| crystal | symmetry | functional | ε$_{2}$ at 1.5 eV excluding the intraband (Drude) term |
|---|---|---|---|
| In5 Pd4 Rh1 | No. 164 | ML-DFT (r2SCAN) | 5.2 |
| Au1 Mo1 Nb2 | No. 123 | ML-DFT (r2SCAN) | 36 |
| Al1 Ir1 Y1 | No. 62 | ML-DFT (r2SCAN) | 24 |
| Nb3 Ta3 Zr1 | No. 11 | ML-DFT (r2SCAN) | 15 |
| Cr4 Ni1 Pd3 V6 | No. 59 | ML-DFT (r2SCAN) | 32 |
| LaPtZnGa2 | I-4m2 | ML-DFT (r2SCAN) | 15 |
| C8 Cr1 Hf3 Zr4 | No. 166 | ML-DFT (r2SCAN) | 17 |
| Ba1 Ga1 Zn1 | No. 198 | ML-DFT (r2SCAN) | 22 |
| Mn3 Os2 Si3 | No. 193 | ML-DFT (r2SCAN) | 24 |
| Ag1 Mg2 Sc2 Y1 Zn2 | No. 115 | ML-DFT (r2SCAN) | 16 |
| Ag7 Ga1 Ge2 Zn2 | No. 65 | ML-DFT (r2SCAN) | 23 |
| P3 Tc1 | No. 221 | ML-DFT (r2SCAN) | 9 |
| Co6 Fe1 Po12 Pt2 | No. 156 | ML-DFT (r2SCAN) | 26 |
| Ir6 Mo9 Ru2 Sc3 Th2 | No. 1 | ML-DFT (r2SCAN) | 39 |
| Ir1 Pt1 W1 | No. 107 | ML-DFT (r2SCAN) | 38 |
| LuUOs4 | F-43m | ML-DFT (r2SCAN) | 49 |
| Ca4CuIr8 | Pmm2 | ML-DFT (r2SCAN) | 38 |
| Co1 La5 Rh1 | No. 11 | ML-DFT (r2SCAN) | 27 |
| Cr7 Ir3 Si4 | No. 31 | ML-DFT (r2SCAN) | 31 |
| PrIr2B2 | Fddd | ML-DFT (r2SCAN) | 9 |
| Gd7 Rh3 Ti6 V3 W3 | No. 25 | ML-DFT (r2SCAN) | 30 |
| Sr3TiNb5In12Ni3 | Cmcm | ML-DFT (r2SCAN) | 28 |
| Bi3 Pd12 V1 | No. 123 | ML-DFT (r2SCAN) | 39 |
| Zr8GaC4 | C2/m | ML-DFT (r2SCAN) | 18 |